# Surrogate-model predictions for materials that may not exist

Pm-3m ZrRh3(100) on Fm-3m KH(100) by ML-r2SCAN+rVV10 with HSE06 band edges (remark: this method failed a lab check) → Schottky barrier Φ$_n$ 0.45 eV